formula	space group	system	functional	remark	result
tetragonal K2NaNbO4	I-4, #82	lanthanum replacing niobium, growth conditions most conducive to defect formation	ML-r²SCAN with HSE06 band edges	further charges may be stable	formation energy with the Fermi level at midgap 2.3 eV
Sr3Al2As4	C2/c	interstitial Zn	an ML model of the study of a defect (r²SCAN+rVV10, against HSE06's band edges)	further charges may be stable	E_f(defect) at EF = (EV + EC)/2 for the most favorable chemical potentials 1.9 eV
rhombohedral ZnMg3(CO3)4	R32, #155	oxygen vacancy, growth conditions most conducive to defect formation	ML-r²SCAN with HSE06 band edges	further charges may be stable	formation energy with the Fermi level at midgap 2.6 eV
monoclinic TiP2O7 (titanium pyrophosphate)	C2/c, #15	titanium antisite on the phosphorus site, growth conditions most conducive to defect formation	ML-r²SCAN with HSE06 band edges	further charges may be stable	formation energy with the Fermi level at midgap 1.6 eV
orthorhombic Ba2HgSe3	Pnma, #62	mercury vacancy	an ML model of the study of a defect (r²SCAN+rVV10, against HSE06's band edges)	further charges may be stable	E_f(defect) at EF = (EV + EC)/2 for the most favorable chemical potentials 0.8 eV
orthorhombic KDyHgSe3	Cmcm, #63	dysprosium vacancy, growth conditions most conducive to defect formation	ML-r²SCAN+rVV10 with HSE06 band edges	further charges may be stable	formation energy with the Fermi level at midgap 1.5 eV
Ba3GaSi4SbP6	C2/c	In on Si's site, in the growth that favours it most	ML-r²SCAN with HSE06 band edges	further charges may be stable	formation energy with the Fermi level at midgap 0.9 eV
tetragonal AgZn2AlTe4	I-42m, #121	hydrogen at an interstitial site	an ML model of the study of a defect (r²SCAN+rVV10, against HSE06's band edges)	further charges may be stable	E_f(defect) at EF = (EV + EC)/2 for the most favorable chemical potentials 1.8 eV
trigonal AgScP2Se6	P-31c, #163	oxygen replacing selenium, growth conditions most conducive to defect formation	ML-r²SCAN+rVV10 with HSE06 band edges	further charges may be stable	formation energy with the Fermi level at midgap 0.7 eV
cubic MgCd3Te4	P-43m, #215	copper at an interstitial site	an ML model of the study of a defect (r²SCAN+rVV10, against HSE06's band edges)	further charges may be stable	E_f(defect) at EF = (EV + EC)/2 for the most favorable chemical potentials 1.0 eV
orthorhombic InAlN2	Pmc2_1, #26	palladium at an interstitial site	an ML model of the study of a defect (r²SCAN, against HSE06's band edges)	further charges may be stable	E_f(defect) at EF = (EV + EC)/2 for the most favorable chemical potentials 5.3 eV
orthorhombic CsTbZnSe3	Cmcm, #63	nitrogen replacing selenium, growth conditions most conducive to defect formation	ML-r²SCAN+rVV10 with HSE06 band edges	further charges may be stable	formation energy with the Fermi level at midgap 1.4 eV